Estimated by a model fitted to DFT

- bulk 2H-MoS2, complex of a tellurium atom occupying a sulfur site and tellurium on the sulfur site: surrogate HSE06 binding energy (positive if they attract) (Te_S(0) + Te_S(0) → Te_S–Te_S(0)) -0.13 eV
- cubic BN, Ti on B's site next to a vacancy of B: ML-predicted HSE06 energy gain upon Ti_B(+1) + v_B(-1) → Ti_B–v_B(0) 2.47 eV